Estimates for ideal, clean interfaces

Calculations on tetragonal NbIr(110) on hexagonal VB2(10-11) with ML-r2SCAN+rVV10 yield an interfacial work of separation of 4.61 J m-2.
With ML-r2SCAN+rVV10, we obtain for I4/mcm Hf2Si(001) on P4/nmm NdOCl(001) (remark: this method failed a lab check: work of separation) an interfacial work of separation of 0.95 J m-2.